Machine-learning estimates, not calculations

Q: What does surrogate HSE06 give for manganese on the gallium site next to an oxygen self-interstitial in monoclinic Ga$_{2}$O$_{3}$ (remark: shallow levels aren't counted)?
A: The (+/0) donor level below the conduction band is 2.58 eV.

Task: estimate the ML-estimated HSE06 result for chlorine on the oxygen site next to silicon on the oxygen site in monoclinic ZrO$_{2}$.
Answer: binding energy (> 0 is attractive) for (Cl$_\text{O}$–Si$_\text{O}$)$^{•••••••}$ formed from Cl$_\text{O}^{•}$ + Si$_\text{O}^{••••••}$ -0.2 eV

Task: estimate the ML-HSE06 result for beryllium on the gallium site next to the phosphorus vacancy in cubic GaP (remark: shallow levels aren't counted).
Answer: (0/-) acceptor level above the valence band 1.66 eV

Q: What does ML-estimated HSE06 give for Fe on Hf's site next to Ta on Hf's site in monoclinic HfO2 (P21/c)?
A: The binding energy (> 0 is attractive) for (Fe$_\text{Hf}$–Ta$_\text{Hf}$)$^{×}$ formed from Fe$_\text{Hf}$′ + Ta$_\text{Hf}^{•}$ is 0.29 eV.